These calculated values have been blurred a little, so none is exact

Q: What does approximate hybrid DFT (HSE06) give for the Ti_Hf–Oᵢ center in monoclinic HfO₂?
A: The (+/0) CTL above the VBM is 1.24 eV.